Approximate values from a learned model for real and hypothetical materials

1. K2Th(AsO4)2 (#8): ML-r2SCAN meta-GGA E_f -2.31 eV per atom
2. Er2Ir2In (#71): ML-r2SCAN meta-GGA E_f -0.89 eV per atom
3. Zn2PoSeO3 (#4): ML-r2SCAN+rVV10 E_f -1.16 eV per atom
4. Sr2Sc3InS9 (#1): ML-r2SCAN+rVV10 E_f -1.88 eV per atom